At the ML-r2SCAN meta-GGA level, Al6C2O2Cl [C2/m] shows a cohesive energy of 5.2 eV/atom.

At the ML-r2SCAN meta-GGA level, triclinic sodium teflate [#1] shows a cohesive energy of 3.5 eV/atom.

At the ML-r2SCAN meta-GGA level, cubic strontium zirconium tin oxide Sr₂ZrSnO₆ [#225] shows a cohesive energy of 6.0 eV/atom.

According to ML-r2SCAN+rVV10, monoclinic sodium yttrium iodide Na₃YI₆ [#4] has a cohesive energy of 3.1 eV/atom.

According to ML-r2SCAN meta-GGA, rhombohedral N₁₁Nd₃Sc₂V₂Zr₃ [#160] has a cohesive energy of 6.4 eV/atom.

At the ML-r2SCAN meta-GGA level, monoclinic C₂LiO₆Sc [#15] shows a cohesive energy of 6.0 eV/atom.

At the ML-r2SCAN meta-GGA level, monoclinic manganese tin antimonide MnSnSb [#8] shows a cohesive energy of 3.0 eV/atom.

According to ML-r2SCAN meta-GGA, trigonal tantalum rhodium boride TaRh₂B₂ [#152] has a cohesive energy of 6.8 eV/atom.

At the ML-r2SCAN meta-GGA level, orthorhombic barium strontium gallium silicide Ba₂SrGaSi₂ [#72] shows a cohesive energy of 3.4 eV/atom.

According to ML-r2SCAN+rVV10, Sr2LaZrAs4 [P2/m] has a cohesive energy of 4.7 eV/atom.

According to ML-r2SCAN meta-GGA, rhombohedral YZr₂VFe₈ intermetallic [#166] has a cohesive energy of 4.9 eV/atom.

At the ML-r2SCAN+rVV10 level, monoclinic BaCa₂Se₃SnTe [#8] shows a cohesive energy of 4.3 eV/atom.